Compound	Symmetry	Case	Theory	Remark	Result
strontium cyanamide(10-10)	P63/mmc, hexagonal	from the bulk band edges	ML-HSE06	-	ionization potential 5.26 eV
CaLa2TiN4	Cmcm	-	ML-r²SCAN	-	hole mass 1.46 m_e
Ba2 Ge1 O6 Ti1	Fm-3m, cubic	Al substitutional on Ge (AlGe), at the allowed chemical potentials that minimize its formation energy	ML-r²SCAN with HSE06 band edges	further charges may be stable	formation energy with Fermi level in mid gap -0.28 eV
In1 Si2 Y6	Immm, orthorhombic	-	ML-r²SCAN	-	formation energy -0.60 eV per atom
BAs(110) covered by MgY	-	-	ML-r²SCAN	-	interface energy -1.55 J/m²
Zn0.5625Cd0.4375Se/In0.75Al0.25As on InP(001)	-	-	ML-HSE06 with spin–orbit coupling	this method failed a lab check	hole barrier from the first layer into the second -0.78 eV
Ge22Te6.1Si3La2.7O66.2 glass	-	-	ML-r²SCAN with HSE06's shift	a learned potential made the glass; this method failed a lab check	estimated Tauc gap 4.47 eV
MgSnAs2	I-42d	-	ML-r²SCAN	-	static dielectric constant 12.1
bilayer of TaTe2	-	-	ML-r²SCAN+rVV10	this method failed a lab check	work of separation 0.413 J/m²
Mg1 Ni1 O2	R-3m, rhombohedral	interstitial Ni (Ni_i), at the allowed chemical potentials that minimize its formation energy	ML-r²SCAN with HSE06 band edges	further charges may be stable	formation energy with Fermi level in mid gap 5.23 eV
Al7 Fe12 Mn4 Nb1	P1, triclinic	-	ML-r²SCAN+rVV10	without LO-TO splitting	highest zone-center phonon frequency 370 cm⁻¹
Mg2 N3 V2 Zn1	P63/mmc, hexagonal	-	ML-r²SCAN	-	estimated band gap 0.00 eV
Al6 Ca6 Mg6 W10 Zn45	P-6m2, hexagonal	-	ML-r²SCAN	-	plasma frequency 2.62 eV
glassy iridium-aluminum-nickel-boron (38 at.% Ir, 18 at.% Al, 14 at.% Ni and 30 at.% B)	-	-	ML-r²SCAN	a learned potential made the glass	density 12.27 g/cm³
Ag1 Al1 S4 Si1	I-4, tetragonal	-	ML-HSE06	-	estimated band gap 3.93 eV
film of Cr(110) on Sn-ended CaSnO3(010) (orthorhombic perovskite structure)	-	-	ML-r²SCAN+rVV10	this method failed a lab check	work of separation 3.23 J/m²
C10H13BrO2	P21, monoclinic	-	ML-HSE06	-	estimated band gap 4.94 eV
Na3Fe2S4	Pnma	F on S's site	ML-HSE06	further charges may be stable	transition level above valence band (+1/0) 1.49 eV
Pt2 Se4 Zr1	P-3m1, trigonal	-	ML-r²SCAN	-	plasma frequency 3.07 eV
TaMoN on BAs(110)	-	-	ML-r²SCAN	-	interface energy 0.59 J/m²
Pr2Mo2C3	P21/c	-	ML-r²SCAN	-	shear modulus 70 GPa
amorphous Al53La27Sc15Si5 oxide	-	-	ML-r²SCAN	a learned potential made the glass	formation energy -3.38 eV/atom
C14H14O2Se	P-1, triclinic	-	ML-r²SCAN+rVV10	-	estimated band gap 3.00 eV
Co1 Ni2 Pt1 Si8(201)	P4/mmm, tetragonal	-	ML-r²SCAN	-	work function 4.83 eV